Estimates, from a fitted model

# ML-estimated Debye temperature Θ_D [K]; ML-estimated thermal conductivity [W/(cm K)]
Ba$_{10}$ZrSi$_3$O$_6$ is 220 0.0073
Cr$_{0.5}$Ru$_{0.5}$ is 430 0.259
Rb$_{0.3}$Ag$_{0.7}$InSe$_2$ is 170 0.00497
MgSnS$_2$ is 300 0.0177
Re$_{0.3}$Ti$_{0.7}$ is 360 0.223
KCo$_2$Sb$_2$ is 210 0.117
La$_3$Bi$_2$Al$_5$O$_{15}$ is 500 0.0308
Cd3GaN is 230 0.064
Pb0.79Mg1.21Pd is 210 0.338
TaTe$_{2.95}$Fe$_{1.23}$Se$_{0.05}$ is 180 0.0179
Eu$_3$Si$_{15}$Rh$_2$ is 390 0.0477
Tb0.85Pr0.15VSe2O8 is 350 0.0162
Ce$_5$Te$_2$Au$_2$ is 170 0.0195
Pr-Co-Sn compound PrCo6Sn6 [Cmcm, orthorhombic] is 350 0.089
Mg$_{0.92}$Ca$_{0.08}$O is 870 0.122
Mn$_{0.4833}$Fe$_{0.4833}$Ga$_{0.2}$Al$_{0.1333}$ is 400 0.072